Estimates for ideal, clean interfaces

## hexagonal Ni3N(0001)/orthorhombic CoGe2(111) stack
surrogate r2SCAN+rVV10 results
work of separation W_sep: 3.42 J/m²

## cubic ScAl3(111)/antifluorite Li2O(111) stack
surrogate r2SCAN+rVV10 results
remark: this method failed a lab check: work of separation
work of separation W_sep: 0.74 J/m²

## hexagonal ScB2(11-20)/cubic SrMnO3(100) stack
surrogate r2SCAN+rVV10 results
remark: this method failed a lab check: work of separation
work of separation W_sep: 3.75 J/m²

## hexagonal C(0001)/AuCu3-type TmIn3(100) stack
surrogate r2SCAN+rVV10 results
work of separation W_sep: 0.84 J/m²

## Cmcm YGe3(021) on Pm-3m PdCu3(100)
surrogate r2SCAN+rVV10 results
work of separation W_sep: 2.69 J/m²

## rhombohedral ZnPdF6(01-12)/orthorhombic Si2N2O(100) stack
surrogate r2SCAN+rVV10 results
work of separation W_sep: 2.66 J/m²

## cubic Rb2Se(111)/orthorhombic SrCO3(100) stack
surrogate r2SCAN+rVV10 results
work of separation W_sep: 0.27 J/m²

## Pm-3m HfRu(110) on Pnma SrCaGe(001)
surrogate r2SCAN+rVV10 results
remark: this method failed a lab check: work of separation
work of separation W_sep: 1.81 J/m²

## hexagonal Zr3Al3C5(0001)/cubic SrCl2(111) stack
surrogate r2SCAN+rVV10 results
remark: this method failed a lab check: work of separation
work of separation W_sep: 0.54 J/m²

## tetragonal CaHCl(001)/cubic Cs2TeCl6(100) stack
surrogate r2SCAN+rVV10 results
work of separation W_sep: 0.15 J/m²

## Fm-3m NaI(100) on Pnma YCuS2(100)
surrogate r2SCAN+rVV10 results
work of separation W_sep: 0.29 J/m²

## I4/mcm SrS2(112) on F-43m ZnTe(100)
surrogate r2SCAN+rVV10 results
work of separation W_sep: 0.63 J/m²

## hexagonal NbSi2(0001)/monoclinic HgCdO2(100) stack
surrogate r2SCAN+rVV10 results
remark: this method failed a lab check: work of separation
work of separation W_sep: 2.06 J/m²

## B2 TbMg(100)/α-W(111) stack
surrogate r2SCAN+rVV10 results
work of separation W_sep: 3.72 J/m²

## cubic SnF3(100)/tetragonal MgSiAs2(101) stack
surrogate r2SCAN+rVV10 results
work of separation W_sep: 0.85 J/m²

## tetragonal Y2BiO2(103)/tetragonal Sm2O2Te(103) stack
surrogate r2SCAN+rVV10 results
remark: this method failed a lab check: work of separation
work of separation W_sep: 1.6 J/m²

## β-Mo2N(001)/rock-salt PaN(111) stack
surrogate r2SCAN+rVV10 results
work of separation W_sep: 4.35 J/m²

## cubic RhSi(100)/tetragonal MoSi2(001) stack
surrogate r2SCAN+rVV10 results
work of separation W_sep: 3.25 J/m²

## tetragonal CoPt(101)/X1-La2SiO5(010) stack
surrogate r2SCAN+rVV10 results
remark: this method failed a lab check: work of separation
work of separation W_sep: 1.14 J/m²

## cubic TiN(100)/tetragonal MnF2(110) stack
surrogate r2SCAN+rVV10 results
remark: this method failed a lab check: work of separation
work of separation W_sep: 1.1 J/m²

## C40 NbGe2(10-10)/α-MoGe2(001) stack
surrogate r2SCAN+rVV10 results
work of separation W_sep: 3.07 J/m²

## cubic CaS(100)/half-Heusler VFeSb(110) stack
surrogate r2SCAN+rVV10 results
work of separation W_sep: 0.82 J/m²

## In(101) bonded to LaGaO3(100)
surrogate r2SCAN+rVV10 results
remark: this method failed a lab check: a work of adhesion's change between two substrates
work of separation W_sep: 0.91 J/m²

## hexagonal Na3P(10-10)/hexagonal CdSe(0001)B stack
surrogate r2SCAN+rVV10 results
work of separation W_sep: 1.09 J/m²